Crystal	Space group	Functional	Bulk modulus [GPa]
Al3Zn3NiPd2	No. 166	ML-DFT-r2SCAN	139